cubic AuGaSn in #216 by ML-r2SCAN, quasi-harmonic to first order -> r2SCAN-calculated average linear thermal expansivity at T = 300 K 18.0 10⁻⁶/K
tetragonal LuGaAgSbTe<sub>2</sub> in #81, neutral V<sub>Te</sub> defect, at the Te-rich extreme by ML-r2SCAN+rVV10 -> formation energy E<sub>f</sub> 2.63 eV
trigonal MgPbSe<sub>2</sub> in #164 by ML-r²SCAN -> conduction-band effective mass 0.261 m₀
interface of Ba<sub>x</sub>Sr<sub>1−x</sub>TiO<sub>3</sub> (x = 0.5) with NaSbO<sub>3</sub> on a (001) PbSn<sub>0.75</sub>Ti<sub>0.25</sub>O<sub>3</sub> substrate by an ML model of a dielectric-dependent hybrid+SOC (remark: this method failed a lab check) -> valence-band offset (first layer minus the second layer) 0.85 eV
cubic ScAl<sub>3</sub> (100)/cubic Rb<sub>2</sub>PbCl<sub>6</sub> (111) interface by ML-r2SCAN+rVV10 with HSE06 band edges (remark: this method failed a lab check) -> electron barrier height -0.48 eV
orthorhombic AlCr<sub>10</sub>Ni<sub>2</sub>AgAu<sub>6</sub> in #38 by ML-HSE06 -> estimated energy gap 0.00 eV
orthorhombic barium germanate (BaGeO<sub>3</sub>) in #62, (112)-oriented surface, from the bulk band edges by ML-r²SCAN -> ionization energy 6.50 eV
rhombohedral CsLaZn<sub>2</sub>Cl<sub>8</sub> in #148 by ML-r2SCAN+rVV10 -> estimated energy gap 4.36 eV
crystalline Ti3ZrN4 on amorphous HfSiO4 by ML-r²SCAN (remark: a learned potential made the glass) -> unrelaxed work of separation 1.14 J m⁻²
MoN/N-terminated diamond (001) Schottky junction by ML-r²SCAN -> interfacial energy σ -0.35 J m⁻²
PtAu2O5 in P-1, O vacancy by ML-r2SCAN with HSE06 band edges (remark: further charges may be stable) -> (0/−) acceptor level above the valence band 1.27 eV
Y3InO6 in R-3, Zr on Y's site, in the growth that favours it most by ML-r2SCAN with HSE06 band edges (remark: further charges may be stable) -> midgap formation energy -0.13 eV
Zr2Al2Ga4Pb4O21 in R3m by ML-r²SCAN -> B<sub>0</sub> 178 GPa
monoclinic lanthanum gallate (LaGaO<sub>3</sub>) in #11 by ML-r²SCAN (remark: without LO-TO splitting) -> top zone-centre optical mode 733 cm-1
cubic MgNiSn in #216 by ML-PBEsol+SOC -> room-temperature resistivity 7.6 μΩ cm
interface of In<sub>x</sub>Ga<sub>1−x</sub>P (x = 0.1875) with InP on a (110) GaAs substrate by ML-HSE06+SOC (remark: this method failed a lab check) -> conduction-band offset (second layer minus the first layer) -0.32 eV
Li2BaSi in Pmmn by ML-r²SCAN -> formation energy per atom -0.34 eV per atom
tetragonal CuGa<sub>3</sub>As<sub>2</sub>Te<sub>2</sub> in #115, V<sub>Ga</sub> defect by ML-DD-RSH-CAM (remark: further charges may be stable) -> (0/−) acceptor level above the valence band 0.05 eV
tetragonal MoNi<sub>15</sub>Zn<sub>4</sub> in #123 by ML-r²SCAN -> estimated energy gap 0.00 eV
Si–La–Ca–Zn–O–N glass (19.3 at.% Si, 11.2 at.% La, 6 at.% Ca, 3.6 at.% Zn, 49.7 at.% O and 10.2 at.% N) by ML-r2SCAN+rVV10 (remark: a learned potential made the glass) -> formation energy per atom (E<sub>form</sub>) -2.88 eV per atom
tetragonal Ba<sub>8</sub>Pd<sub>5</sub>Ag in #82 by ML-r²SCAN -> Drude plasma frequency 1.91 eV
monoclinic SrHg<sub>2</sub>Sc<sub>2</sub> in #12 by ML-r²SCAN -> G 21.7 GPa
Mn14Zn4Co10Sn7 in Amm2 by ML-r²SCAN -> Drude plasma frequency 2.46 eV
Be3PdTe4 in P42/mmc, (210) surface by ML-r2SCAN+rVV10 -> ionization energy 5.40 eV
monoclinic NaGeTe<sub>2</sub> in #13 by ML-HSE06 -> estimated energy gap 1.22 eV
Mg<sub>2</sub>Au/Si (001) Schottky junction, with Ca segregated at the interface by ML-r2SCAN with HSE06 band edges (remark: this method failed a lab check) -> electron barrier height 0.38 eV
Cu (110) contact to 1L WSSe (Se side down) by ML-r2SCAN+rVV10 -> unrelaxed work of separation W<sub>sep</sub> 0.87 J m⁻²
tetragonal Hf<sub>2</sub>Si (101)/orthorhombic Ni<sub>2</sub>Ge (101) interface, coincidence cell 3 by ML-r2SCAN+rVV10 (remark: this method failed a lab check) -> interfacial work of separation 4.00 J m⁻²
cubic RhAsS in #198 by ML-r²SCAN -> conduction-band effective mass 1.62 m₀
InGeTeSe glass (atomic ratio In:Ge:Te:Se = 8:46:20:26) by ML-r2SCAN with HSE06's shift (remark: a learned potential made the glass; this method failed a lab check) -> estimated band gap energy by the Tauc method 0.45 eV
orthorhombic AcSiNO<sub>5</sub> in #44 by ML-r²SCAN -> B<sub>0</sub> 88 GPa
interface of InAs with In<sub>x</sub>Al<sub>1−x</sub>As (x = 0.625) on a (001) InP substrate by ML-HSE06+SOC (remark: this method failed a lab check) -> conduction-band offset (second layer minus the first layer) 0.53 eV